Task: estimate the ML-HSE06 hybrid DFT result for interstitial Ag in AgAsSe2 [I422] (remark: further charges may be stable).
Answer: transition level above valence band (+1/0) 0.7 eV

Task: estimate the ML-GGA-PBEsol result for the (210) surface of Ba3Mn3SiGe3O13 [Pm-3m].
Answer: work function 3.4 eV

Task: estimate the ML-r2SCAN meta-GGA result for BaGa2SrSe5 [Pnma].
Answer: formation energy -1.5 eV per atom

Q: What does ML-HSE06 with spin–orbit coupling give for the junction between CdS0.5625Te0.4375 and AlAs, coherently strained to (001)-oriented CdTe (remark: this method failed a lab check)?
A: The hole barrier from the first layer into the second is -0.4 eV.